{"compound": "Nb5Ir7", "space_group": "Pmm2", "method": "ML-r2SCAN", "shear modulus [GPa]": 109}
{"compound": "junction between Ga₀.₃₁₂₅Al₀.₆₈₇₅N and ZnO, strained to GaN (0001)", "method": "ML-HSE06 + SOC", "remark": "this method failed a lab check", "electron barrier from the first layer into the second [eV]": -1.22}
{"compound": "R3̄m PdCoO₂(0001) contact on Fm3̄m NaBr(100)", "method": "ML-r²SCAN+rVV10 with HSE06 band edges", "remark": "this method failed a lab check", "electron barrier [eV]": 0.84}
{"compound": "PaMo6S8", "space_group": "R3", "method": "ML-HSE06", "formation energy [eV per atom]": -1.01}
{"compound": "Al5 O12 Rh3", "space_group": "Ia3̄d", "system": "antisite aluminum on the rhodium sublattice, growth conditions most conducive to defect formation", "method": "ML-r²SCAN with HSE06 band edges", "remark": "further charges may be stable", "formation energy with Fermi level in mid gap [eV]": 1.13}
{"compound": "double-layer SrBi₂O₄", "method": "ML-r²SCAN+rVV10", "remark": "this method failed a lab check", "work of separation [J/m²]": 0.353}
{"compound": "Ge1 Mg1 O3 (011̄5) surface", "space_group": "R3c", "method": "ML-r2SCAN", "surface energy [J/m²]": 1.61}
{"compound": "Ga1 Mn16 N8 Pt3", "space_group": "R3̄m", "method": "ML-r2SCAN", "bulk modulus [GPa]": 149}
{"compound": "non-crystalline Al-Ba-O (cation ratio Al:Ba = 52:48)", "method": "ML-r2SCAN", "remark": "a learned potential made the glass", "static dielectric constant": 12.2}
{"compound": "Si1 Ti1 (103) surface", "space_group": "I4₁md", "method": "ML-RPBE", "adsorption energy of CO by RPBE [eV]": -1.07}
{"compound": "Co24 Mg3 Ni4 Sc1 Ti8", "space_group": "R3", "method": "ML-r2SCAN", "bulk modulus [GPa]": 167}
{"compound": "Cl1 F5 Mn3", "space_group": "Cm", "method": "ML-r2SCAN", "mean electron effective mass [electron masses]": 0.53}
{"compound": "non-crystalline Ge-Si-La-O (cation ratio Ge:Si:La = 50:34:16)", "method": "ML-r²SCAN+rVV10", "remark": "a learned potential made the glass", "Young's modulus [GPa]": 60}
{"compound": "Al13 Be2 (112̄) surface", "space_group": "P1̄", "method": "ML-r2SCAN", "work function [eV]": 4.13}
{"compound": "Sc2 Se2 Te1", "space_group": "Immm", "method": "ML-r²SCAN+rVV10", "mean electron effective mass [electron masses]": 0.53}
{"compound": "Ag2 Br2 Cl1 Cu1", "space_group": "P1̄", "method": "ML-r²SCAN+rVV10", "remark": "without LO-TO splitting", "highest zone-center phonon frequency [cm⁻¹]": 244}
{"compound": "CdAlSbTe", "space_group": "Pmn21", "method": "ML-r²SCAN+rVV10", "bulk modulus [GPa]": 48.6}
{"compound": "non-crystalline Sn-Si-B-Ca-O (cation ratio Sn:Si:B:Ca = 69:17:8:6)", "method": "ML-r²SCAN with HSE06's shift", "remark": "a learned potential made the glass; this method failed a lab check", "predicted Tauc gap [eV]": 2.90}
{"compound": "Al1 Bi3 Y2 (0001) surface", "space_group": "R3̄m", "method": "ML-r2SCAN", "work function [eV]": 4.45}
{"compound": "C5H7ClN2MgO4", "space_group": "Pna21", "method": "ML-r²SCAN+rVV10", "mean electron effective mass [electron masses]": 8.6}
{"compound": "Sn(100) contact to 1L MoTe₂", "method": "ML-r²SCAN+rVV10 with HSE06 band edges", "remark": "this method failed a lab check", "electron barrier [eV]": 0.56}
{"compound": "Ba1 Ni1 Np2 S4", "space_group": "Cmcm", "method": "ML-r2SCAN", "predicted band gap [eV]": 0.00}
{"compound": "Mg1 W1", "space_group": "Pmmn", "method": "ML-r2SCAN", "bulk modulus [GPa]": 101}
{"compound": "F8 Na1 Sb1 Sr2", "space_group": "P2/m", "method": "ML-r²SCAN+rVV10", "hole mass [m_e]": 3.8}
{"compound": "Ag1 Lu2 Ni1 (110) surface", "space_group": "P4/mmm", "method": "ML-r2SCAN", "work function [eV]": 3.42}
{"compound": "Ga1 Nb1 O4", "space_group": "C2/m", "system": "lithium interstitial, growth conditions most conducive to defect formation", "method": "ML-r²SCAN with HSE06 band edges", "remark": "further charges may be stable", "formation energy with Fermi level in mid gap [eV]": -0.40}
{"compound": "Ga1 Li1 Se4 Zn2", "space_group": "Pmn2₁", "method": "ML-r²SCAN+rVV10", "shear modulus [GPa]": 23.6}
{"compound": "junction between Ga₀.₈₁₂₅In₀.₁₈₇₅Sb and Cd₀.₉₃₇₅Hg₀.₀₆₂₅S, strained to GaSb (001)", "method": "ML-HSE06 + SOC", "remark": "this method failed a lab check", "hole barrier from the first layer into the second [eV]": 1.76}
{"compound": "C24H22Mn3N28", "space_group": "C2", "method": "ML-G0W0 with spin-orbit coupling", "predicted band gap [eV]": 3.33}
{"compound": "amorphous Al60Si32Sr8 oxide", "method": "ML-r²SCAN+rVV10", "remark": "a learned potential made the glass", "density [g/cm³]": 2.93}
{"compound": "C1 Ga2 Ta4", "space_group": "Pbam", "system": "gallium vacancy migration, path: the easiest", "method": "ML-r²SCAN on a learned potential's paths", "migration barrier [eV]": 0.92}
{"compound": "junction between Pb₀.₅Ba₀.₅HfO₃ and Ca₀.₅Ba₀.₅ZrO₃, strained to Ba₀.₅Pb₀.₅SnO₃ (001)", "method": "an ML model of a dielectric-dependent hybrid + SOC", "remark": "this method failed a lab check", "electron barrier from the first layer into the second [eV]": 0.42}